TiIr₂Pt (P4/mmm)
functional: ML-r²SCAN
CIELAB lightness: 84.0

BaLaMgInGa8 (P4mm)
functional: ML-r²SCAN
CIELAB lightness: 85.2

Co₂RuSi₃ (P4/mmm)
functional: ML-r²SCAN
CIELAB lightness: 71.0

Sr₂AgTa₃ (Fmmm)
functional: ML-r²SCAN
CIELAB lightness: 75.8